Surrogate-model predictions

compound	space group	case	method	result
monoclinic HfO2	P21/c	In on Hf's site next to Li on Hf's site	ML-estimated HSE	binding energy (positive if they attract) (In_Hf(-1) + Li_Hf(-1) → In_Hf–Li_Hf(-2)) 0.28 eV
wurtzite GaN	P63mc	Si on N's site next to interstitial Na	ML-predicted HSE	binding energy (positive if they attract) (Si_N(+3) + Na_i(+1) → Si_N–Na_i(+4)) -0.5 eV
zircon (O4SiZr)	-	Y_{Zr}-Be_{Si} pair	ML-estimated HSE	binding energy (positive if they attract) (Be_Si(-2) + Y_Zr(-1) → Be_Si–Y_Zr(-3)) -0.66 eV
c-Si	-	N_{i}-Zn_{Si} pair	ML-predicted HSE	binding energy (positive if they attract) (Zn_Si(-1) + N_i(+1) → Zn_Si–N_i(0)) 1.55 eV
wurtzite BeO	-	N_{O}-Be_{O} pair	surrogate HSE	binding energy (positive if they attract) (Be_O(-1) + N_O(-1) → Be_O–N_O(-2)) 0.04 eV
cubic BAs	F-43m	Fe on B's site next to a vacancy of As	ML-predicted HSE	binding energy (positive if they attract) (Fermi level at the valence band's top) 1.28 eV
2H-MoS2	-	Zr_{Mo}-Na_{Mo} pair	surrogate HSE	binding energy (positive if they attract) (Na_Mo(-1) + Zr_Mo(-2) → Na_Mo–Zr_Mo(-3)) -0.18 eV
wurtzite AlN	P6_3mc	Mg_{Al}-In_{Al} pair	surrogate HSE	binding energy (positive if they attract) (In_Al(0) + Mg_Al(0) → In_Al–Mg_Al(0)) 0 eV
bixbyite In2O3	-	S_{O}-C_{O} pair	surrogate HSE	binding energy (positive if they attract) (C_O(+4) + S_O(0) → C_O–S_O(+4)) 0.36 eV
GaInO4Zn	P2/m	Sb_{Zn}-Ga_{Zn} pair, ordered alloy phase	surrogate HSE	binding energy (positive if they attract) (Ga_Zn(+1) + Sb_Zn(+3) → Ga_Zn–Sb_Zn(+4)) -1.02 eV
MgO	Fm-3m	Mn_{i}-Nb_{Mg} pair	estimated HSE	binding energy (positive if they attract) (Fermi level at the valence band's top) -4.69 eV
quartz (O2Si)	P3_221	Li_{i}-Nb_{Si} pair	ML-HSE	binding energy (positive if they attract) (between neutral defects) 3.11 eV
Ge-I	-	Fe_{i}-Al_{Ge} pair	estimated HSE	binding energy (positive if they attract) (Al_Ge(-1) + Fe_i(+1) → Al_Ge–Fe_i(0)) 0.55 eV
beta-Si3N4	P63/m	Ga on Si's site next to O on N's site	ML-predicted HSE	binding energy (positive if they attract) (between neutral defects) 4.87 eV
HfO4Zr	Pc	Y_{Hf}-Fe_{Zr} pair, ordered alloy phase	surrogate HSE	binding energy (positive if they attract) (Fe_Zr(+1) + Y_Hf(0) → Fe_Zr–Y_Hf(+1)) 0.4 eV
anatase TiO2	I41/amd	Te on O's site next to interstitial Fe	ML-estimated HSE	binding energy (positive if they attract) (between neutral defects) 0.12 eV